Estimates for ideal, clean interfaces

Q: What does estimated r2SCAN+rVV10 give for Cu3Au(111) on C-ended WC(0001) (tungsten carbide structure) (remark: this method has passed no lab check, and failed one on pairs that react)?
A: The work of separation is 3.79 J/m².

Q: What does estimated r2SCAN+rVV10 give for Os(0001) on CaWO4(112) (scheelite structure) (remark: this method failed a lab check: a work of adhesion's change between two substrates)?
A: The work of separation is 0.89 J/m².

Task: estimate the estimated r2SCAN+rVV10 result for orthorhombic SrV2O6 (100) with a tetragonal NbGa3 (101) overlayer (remark: this method failed a lab check: work of separation).
Answer: work of separation 0.87 J/m²

Q: What does estimated r2SCAN+rVV10 give for rhombohedral Bi2Se3 (0001) with a tetragonal FePt (100) overlayer (remark: this method failed a lab check: work of separation)?
A: The work of separation is 1.57 J/m².

Task: estimate the estimated r2SCAN+rVV10 result for cubic LuN (100) with a cubic ZnS (100) overlayer.
Answer: work of separation 1.18 J/m²

Q: What does estimated r2SCAN+rVV10 give for cubic Rb2PtCl6 (111) with a hexagonal CaAgP (10-10) overlayer?
A: The work of separation is 0.96 J/m².

Task: estimate the estimated r2SCAN+rVV10 result for monoclinic Te2O5 (001) with a cubic ZrW2 (111) overlayer (remark: this method failed a lab check: work of separation).
Answer: work of separation 5.35 J/m²

Q: What does estimated r2SCAN+rVV10 give for monoclinic HfZrO4 (001) [ferroelectric hafnia (100)] with a monoclinic ScNbO4 (110) overlayer?
A: The work of separation is 1.52 J/m².

Q: What does estimated r2SCAN+rVV10 give for orthorhombic LaRh (001) with a cubic ScAl3 (111) overlayer?
A: The work of separation is 2.28 J/m².

Q: What does estimated r2SCAN+rVV10 give for cubic KZnF3 (100) with a tetragonal BaWO4 (001) overlayer?
A: The work of separation is 0.95 J/m².

Q: What does estimated r2SCAN+rVV10 give for Pm-3m YPt3(110) on Fm-3m CaO(100) (remark: this method failed a lab check: work of separation)?
A: The work of separation is 1.43 J/m².

Q: What does estimated r2SCAN+rVV10 give for monoclinic Y2MoO6 (010) with an orthorhombic Ru4Si3 (001) overlayer (remark: this method failed a lab check: work of separation)?
A: The work of separation is 1.73 J/m².

Q: What does estimated r2SCAN+rVV10 give for tetragonal CoF2 (100) with a cubic MgSe2 (100) overlayer?
A: The work of separation is 1.04 J/m².

Task: estimate the estimated r2SCAN+rVV10 result for cubic Pb (111) with a tetragonal CuAl2 (110) overlayer.
Answer: work of separation 1.37 J/m²

Q: What does estimated r2SCAN+rVV10 give for orthorhombic Nb5B6 (010) with a hexagonal CuS (0001) overlayer?
A: The work of separation is 3.8 J/m².

Q: What does estimated r2SCAN+rVV10 give for R32 Ni3Se2(01-12) on I-42d CuInSe2(110) (remark: this method failed a lab check: work of separation)?
A: The work of separation is 1.02 J/m².